Surrogate-model predictions

Formula & Space group & Case & Theory & Remark & Result \\
\hline
alpha-quartz silicon dioxide & - & $\mathrm{Na_{i}}$-$\mathrm{F_{O}}$ associate & ML-predicted HSE06 & - & association energy for n-type limit, E$_F$ = E$_c$ (> 0 is attractive) 0.1 eV \\
IGZO (InGaZnO$_4$) & P2/m & $\mathrm{Ge_{Zn}}$-$\mathrm{Al_{Ga}}$ associate, compositionally ordered alloy & ML-HSE06 & - & association energy for $\mathrm{Al_{Ga}}^{0}$ + $\mathrm{Ge_{Zn}}^{+2}$ -> ($\mathrm{Al_{Ga}}$-$\mathrm{Ge_{Zn}}$)$^{+2}$ (> 0 is attractive) -0.02 eV \\
zircon-type hafnium orthosilicate & - & $\mathrm{F_{O}}$-$\mathrm{Cl_{O}}$ associate & surrogate HSE06 & - & association energy for p-type limit, E$_F$ = E$_v$ (> 0 is attractive) -0.19 eV \\
β-silicon nitride & - & $\mathrm{K_{i}}$-$\mathrm{Ge_{Si}}$ associate & ML-estimated HSE06 & - & association energy for neutral defects (> 0 is attractive) 0.98 eV \\
aluminum nitride (AlN) & - & $\mathrm{V_{Al}}$-$\mathrm{Mn_{Al}}$ associate & estimated HSE06 & - & association energy for $\mathrm{Mn_{Al}}^{0}$ + $\mathrm{V_{Al}}^{-1}$ -> ($\mathrm{Mn_{Al}}$-$\mathrm{V_{Al}}$)$^{-1}$ (> 0 is attractive) 0.83 eV \\
α-aluminum oxide & - & $\mathrm{Li_{Al}}$-$\mathrm{La_{Al}}$ associate & ML-estimated HSE06 & - & association energy for $\mathrm{La_{Al}}^{+1}$ + $\mathrm{Li_{Al}}^{+1}$ -> ($\mathrm{La_{Al}}$-$\mathrm{Li_{Al}}$)$^{+2}$ (> 0 is attractive) 1.13 eV \\
GaN & P63mc & Ag migration by the interstitial mechanism, wurtzite, charge +1 & ML-estimated r2SCAN & - & migration barrier 0.76 eV \\
monoclinic zirconium dioxide & - & $\mathrm{K_{i}}$-$\mathrm{Mo_{Zr}}$ associate & surrogate HSE06 & shallow levels aren't counted & ε(-1/0) − E$_v$ 5.02 eV \\
2H-tungsten diselenide & - & $\mathrm{Ni_{i}}$-$\mathrm{Ti_{W}}$ associate & surrogate HSE06 & - & association energy for $\mathrm{Ti_{W}}^{-2}$ + $\mathrm{Ni_{i}}^{+1}$ -> ($\mathrm{Ti_{W}}$-$\mathrm{Ni_{i}}$)$^{-1}$ (> 0 is attractive) 1.03 eV \\
bixbyite indium(III) oxide & Ia$\bar{3}$ & $\mathrm{O_{In}}$-$\mathrm{Cl_{O}}$ associate & surrogate HSE06 & - & association energy for Fermi level at the host's own trapped hole's level (> 0 is attractive) 0.17 eV \\
4H-silicon carbide & - & $\mathrm{N_{Si}}$-$\mathrm{F_{C}}$ associate & estimated HSE06 & - & association energy for $\mathrm{F_{C}}^{+2}$ + $\mathrm{N_{Si}}^{+1}$ -> ($\mathrm{F_{C}}$-$\mathrm{N_{Si}}$)$^{+3}$ (> 0 is attractive) 1.44 eV \\
zinc(II) selenide (ZnSe) & - & migration of the $\mathrm{C_{Se}}$–$\mathrm{V_{Se}}$ pair, q=-2 & surrogate r2SCAN & - & migration barrier 2.28 eV \\
magnesia (MgO) & - & $\mathrm{Se_{O}}$-$\mathrm{Al_{Mg}}$ associate & ML-predicted HSE06 & shallow levels aren't counted & ε(+1/+2) − E$_v$ 0.56 eV \\
diamond (carbon) & - & $\mathrm{Si_{C}}$-$\mathrm{Ni_{C}}$ associate & ML-estimated HSE06 & - & association energy for neutral defects (> 0 is attractive) -0.47 eV \\
germanium (Ge) & - & $\mathrm{V_{Ge}}$-$\mathrm{Bi_{Ge}}$ associate & ML-predicted HSE06 & - & association energy for p-type limit, E$_F$ = E$_v$ (> 0 is attractive) 1.16 eV \\
rutile titania & - & $\mathrm{Mg_{Ti}}$-$\mathrm{Cl_{O}}$ associate & estimated HSE06 & - & association energy for $\mathrm{Cl_{O}}^{+3}$ + $\mathrm{Mg_{Ti}}^{0}$ -> ($\mathrm{Cl_{O}}$-$\mathrm{Mg_{Ti}}$)$^{+3}$ (> 0 is attractive) 0.78 eV \\